These calculated values have been blurred a little, so none is exact.

Evaluating the barrier height for holes going from AlAs to Al₀.₄₃₇₅Ga₀.₅₆₂₅As for the AlAs/AlGaAs (43.75% Al) interface, coherently strained to (001)-oriented GaAs with approximate HSE06 with spin–orbit coupling gives about -0.11 eV.
The approximate r²SCAN result for the three-dimensional diffusion barrier (upper limit) of interstitial platinum (Ptᵢ) diffusion in θ-aluminium oxide (neutral) is 3.40 eV.
The energy of segregation to the interface from within Si₀.₇₅Ge₀.₂₅ that approximate r²SCAN assigns to Ga replacing Ge or Si at the interface between Si₀.₇₅Ge₀.₂₅ and the Si(110) substrate (incorporated dose: 1.19x10^14 at/cm2) (remark: the alloy is an ordered stand-in) is about 0.00 eV.
Density functional theory with approximate HSE puts the energy of segregation to the interface from within Si₀.₇₅Ge₀.₂₅ for interstitial oxygen at the interface of silicon grown on (001)-oriented Si₀.₇₅Ge₀.₂₅ (incorporated dose: 1.66x10^14 at/cm2) (remark: the alloy is an ordered stand-in; a nearly equal site gives another shift) at 0.0 eV.
We report the approximate HSE06 with spin–orbit coupling barrier height for electrons going from Si₀.₀₃₁₂₅Ge₀.₉₆₈₇₅ to AlAs₀.₈₇₅Sb₀.₁₂₅ for the SiGe (96.875% Ge)/AlAsSb (12.5% Sb) interface, coherently strained to (110)-oriented GaAs (remark: this method failed a lab check: barrier for electrons) as -0.1 eV.
We report the approximate r2SCAN (VASP, relaxed) segregation energy relative to the bulk for substitutional Sb on Si site 1 of plane 2, with 4 Si nearest neighbors, in sample 1 of an amorphous Ti₀.₅₀Si₀.₅₀ contact to Si as about -0.83 eV.
The approximate r2SCAN+rVV10 with HSE06 band edges number for the barrier height for electrons going from TiNb₃O₆ to Cu₂GeSe₃ of Cc Cu2GeSe3(010) on R-3 TiNb3O6(10-11) is about -0.72 eV.
What does approximate HSE give for the trap level E_t − E_v (2+/4+) of a C_O-Ti_Hf pair in baddeleyite-type hafnium dioxide? 2.77 eV.
What does approximate r2SCAN+rVV10 give for the unrelaxed work of separation W_sep of monolayer WS2 on Ni(100)? about 1.9 J/m2.
For C on O's site next to Ti on Ga's site in beta-Ga2O3 (C2/m), the association energy (energy cost of separating the pair) for neutral defects at the approximate HSE level of theory is -0.63 eV.
What does approximate r2SCAN (VASP, on a learned potential's structure, grain ang: 14, mesh ang: 32, relaxed ang: 10) give for the per-defect segregation energy of the N-segregated Σ11(113) GB of Rh (2× cell, interstitial position 1)? about -0.43 eV.
The approximate HSE data give the metastable trap level E_t − E_v (2−/−) for an Al_Zr-Y_Zr pair in HZO (Pc, atomically ordered alloy) as about 0.75 eV.
Approximate r²SCAN predicts the barrier height for electrons going from Ge to GaAs for the interface of GaAs on Ge(110) to be 0.1 eV.
For a F_O-Si_Hf pair in hafnium dioxide (Pca2₁), the association energy (energy cost of separating the pair) for F_O⁺ + Si_Hf²⁻ ⇌ (F_O–Si_Hf)⁻ at the approximate r²SCAN level of theory is about 0.91 eV.
For an Oᵢ-Oᵢ pair in corundum (aluminium oxide), the trap level E_t − E_v (0/+) at the approximate HSE level of theory is 1.4 eV.
For the migration energy in the (1 0 0) plane of oxygen-vacancy-assisted migration of oxygen-site chlorine in monoclinic zirconium oxide (+3 charge state), approximate HSE yields 1.8 eV.
